Estimates, from a fitted model

For each compound: ML-estimated electrical resistivity ρ [μΩ cm]; ML-estimated Debye temperature [K]; ML-estimated atomic volume Ω [Å³]
ErCuGe, 69, 340, 18.31
Ge2LaNi3, 79, 310, 16.10
Dy0.98Er0.02, 100, 180, 31.4
MgO2Rh, 16, 500, 10.83
Ca2Cu5.95Au0.05As5 (#139), 29, 240, 17.04
Sr2Ga3Ir, 90, 240, 22.7
CeGaSn, 100, 270, 25.5
CeVP3, 200, 380, 17.73
AgAsNi, 61, 230, 15.08
Ge4Ir4Pr3, 170, 250, 19.50
Ti0.01Zr0.99B2, 9, 930, 10.17
AgGeNd (#189), 120, 300, 21.8
Er5P4Re2, 180, 280, 20.3
Mn2Pt, 27, 330, 14.53
K9O2, 11, 140, 50.3
B2CFe2Ho, 90, 480, 10.85
Hf3Sc5, 77, 270, 23.7
V3Ga4Ti4N3, 73, 490, 12.66
Al4CoGe2Lu2, 42, 350, 17.84
Al3CeNi (#107), 52, 370, 18.42
Zn3Sn2Se2, 75, 220, 23.7
GePtTa, 220, 250, 15.66
YbRh2B2C0.99O0.01, 75, 330, 11.83
B2ErLiNi2, 41, 390, 12.19
B2GdSi2 (#9), 39, 520, 13.81
Ge3RhSr, 44, 270, 20.0
Au2B2CPr, 100, 300, 14.13
CuGe2Tb3Zn3, 60, 340, 19.61
ScSi6W6, 74, 490, 14.56
Ga8Ir2Se (#136), 260, 270, 18.31
AsErLaO (#129), 140, 260, 21.4
Ge3RhSm, 48, 290, 18.79